Machine-learning estimates for real and hypothetical materials.

At the ML-HSE06 + SOC level, an Al0.25Ga0.75As0.4375Sb0.5625/In0.25Al0.25Ga0.5As0.9375Sb0.0625 heterostructure on a (001) In0.75Al0.25P substrate (remark: this method failed a lab check) shows a barrier height for holes going from the first layer to the second layer of 0.49 eV.

According to ML-HSE06 + SOC, an InAlP (In fraction 0.375)/InGaAs (In fraction 0.0625) heterostructure on a (001) In0.5625Al0.4375P substrate (remark: this method failed a lab check) has a barrier height for holes going from the first layer to the second layer of -0.77 eV.

According to ML-HSE06 + SOC, a GaAsSb (Sb fraction 0.75)/InGaAs (In fraction 0.8125) heterostructure on a (001) GaSb substrate (remark: this method failed a lab check) has a barrier height for holes going from the first layer to the second layer of 0.45 eV.

According to ML-HSE06 + SOC, an InAlP (In fraction 0.1875)/Zn heterostructure on a (110) GaAs substrate (remark: this method failed a lab check) has a barrier height for holes going from the first layer to the second layer of -0.53 eV.

According to ML-HSE06 + SOC, a Si0.625Ge0.34375Sn0.03125/SiSn (Sn fraction 0.0625) heterostructure on a (001) Si0.75Ge0.25 substrate (remark: this method failed a lab check) has a barrier height for holes going from the first layer to the second layer of 0.22 eV.

According to ML-HSE06 + SOC, a MgSe/In0.3125Ga0.6875As0.25Sb0.75 heterostructure on a (001) GaSb substrate (remark: this method failed a lab check) has a barrier height for holes going from the first layer to the second layer of -2.18 eV.

At the ML-HSE06 + SOC level, a GaAs/InGaAs (In fraction 0.1875) heterostructure on a (001) In0.9375Al0.0625P substrate (remark: this method failed a lab check) shows a barrier height for holes going from the first layer to the second layer of 0.06 eV.

According to ML-HSE06 + SOC, an InGaAs (In fraction 0.125)/InAlP (In fraction 0.625) heterostructure on a (110) InP substrate (remark: this method failed a lab check) has a barrier height for holes going from the first layer to the second layer of 0.62 eV.